# Learned estimates of DFT results (not simulated directly)

crystal & method & remark & n-SBH [eV] \\
\hline
1L-Bi$_2$Se$_3$/cobalt (0001) & ML-r2SCAN+rVV10 with HSE06 band edges & this method failed a lab check & -0.80 \\
monolayer PtSe2 on Sb(01-12) & ML-r2SCAN+rVV10 with HSE06 band edges & this method failed a lab check & 0.59 \\
1L-h-BN/cobalt disilicide (110) & ML-r2SCAN+rVV10 with HSE06 band edges & this method failed a lab check & 3.56 \\
monolayer PtSe2 on NiTe2 & ML-r2SCAN+rVV10 with HSE06 band edges & this method failed a lab check & 0.68 \\
1L-MoSSe (S side down)/vanadium nitride (100) & ML-r2SCAN+rVV10 with HSE06 band edges & this method failed a lab check & 0.20 \\
1L-WSSe (S side down)/nickel (111) & ML-r2SCAN+rVV10 with HSE06 band edges & this method failed a lab check & 0.69 \\
1L-InSe/lead (110) & ML-r2SCAN+rVV10 with HSE06 band edges & this method failed a lab check & 0.13 \\
monolayer GaTe on ZrC(100) & ML-r2SCAN+rVV10 with HSE06 band edges & this method failed a lab check & 0.49 \\
1L-WS$_2$/ruthenium (11$\bar{2}$0) & ML-r2SCAN+rVV10 with HSE06 band edges & this method failed a lab check & 0.93 \\
1L-SnS/iridium oxide (110) & ML-r2SCAN+rVV10 with HSE06 band edges & this method failed a lab check & 1.14 \\
1L-WSSe (Se side down)/molybdenum (110) & ML-r2SCAN+rVV10 with HSE06 band edges & this method failed a lab check & 0.89 \\
monolayer SnS on Pd(100) & ML-r2SCAN+rVV10 with HSE06 band edges & this method failed a lab check & 0.84 \\
monolayer MoSSe (S side down) on VTe2 & ML-r2SCAN+rVV10 with HSE06 band edges & this method failed a lab check & 0.53 \\
monolayer α-In2Se3 (tetrahedral In down) on Zn(10-10) & ML-r2SCAN+rVV10 with HSE06 band edges & this method failed a lab check & 0.24 \\
1L-Bi$_2$Te$_3$/osmium (0001) & ML-r2SCAN+rVV10 with HSE06 band edges & this method failed a lab check & -0.68 \\
1L-WSSe (Se side down)/iridium (100) & ML-r2SCAN+rVV10 with HSE06 band edges & this method failed a lab check & 1.12 \\
1L-GaS/CuZn (110) & ML-r2SCAN+rVV10 with HSE06 band edges & this method failed a lab check & 0.87 \\
monolayer SnSe on W(111) & ML-r2SCAN+rVV10 with HSE06 band edges & this method failed a lab check & 0.72 \\
1L-WSe$_2$/nickel (100) & ML-r2SCAN+rVV10 with HSE06 band edges & this method failed a lab check & 0.84 \\
1L-WSi$_2$N$_4$/arsenic (0001) & ML-r2SCAN+rVV10 with HSE06 band edges & this method failed a lab check & 1.50 \\
1L-SnS$_2$/silver (100) & ML-r2SCAN+rVV10 with HSE06 band edges & this method failed a lab check & 0.15 \\
1L-GaS/platinum (110) & ML-r2SCAN+rVV10 with HSE06 band edges & this method failed a lab check & 1.03 \\
1L-arsenene/niobium (110) & ML-r2SCAN+rVV10 with HSE06 band edges & this method failed a lab check & 0.86 \\
1L-Sb$_2$Te$_3$/ruthenium (0001) & ML-r2SCAN+rVV10 with HSE06 band edges & this method failed a lab check & -0.26 \\